Q: What does ML-DFT-PBEsol give for the (001) surface of tetragonal ScMn4Sn3 intermetallic (space group I4/mmm)?
A: The work function φ is 4.55 eV.

Q: What does ML-DFT-r2SCAN give for cubic TiTaCr4 intermetallic (space group F-43m)?
A: The formation enthalpy is 0.02 eV per atom.